Surrogate-model predictions

formula  symmetry  case  method  remark  result
α-Al2O3  -  Hf on Al's site next to W on Al's site  surrogate HSE06  -  binding energy of the complex formed via Hf_Al(-1) + W_Al(-2) → Hf_Al–W_Al(-3) 1.75 eV
α-quartz SiO2  -  substitutional barium on the silicon sublattice paired with a Sn_Si substitution  ML-predicted HSE06  shallow levels aren't counted  ε(-1/-2) − E_V 3.55 eV
m-HfO2  -  N-on-O substitution directly beside B occupying one Hf site  ML-predicted HSE06  -  defect-pair binding energy for B_Hf(-1) + N_O(-1) → B_Hf–N_O(-2) 0.13 eV
4H-SiC  -  Cl occupying one C site with a single K atom replacing C as its nearest neighbour  ML-estimated HSE06  shallow levels aren't counted  CBM-referenced depth of ε(+5/+4) 3.14 eV
Si  -  Zr(i) [+1], diamond-cubic  ML-predicted HSE06  -  long-range migration barrier 2.47 eV
wurtzite AlN  -  In at a site normally held by Al with the Se_N substitutional defect as its nearest neighbour  surrogate HSE06  shallow levels aren't counted  ε(0/-1) referenced to the valence band edge 5.5 eV
monoclinic ZrO2  P21/c  vacancy of O next to interstitial C  estimated HSE06  shallow levels aren't counted  thermodynamic 0/-1 level above the valence band 4.54 eV
wurtzite GaN  -  Ta on Ga moving with a neighbouring V_Ga with charge -4  ML-r2SCAN  -  migration barrier 2.32 eV
orthorhombic YF3  -  +4 state of the Zr interstitial  ML-estimated HSE06  -  migration energy 2.34 eV
beta-Ga2O3  -  Ca on Ga's site next to a vacancy of Ga  surrogate HSE06  shallow levels aren't counted  -1/-2 level, VBM-referenced 2.1 eV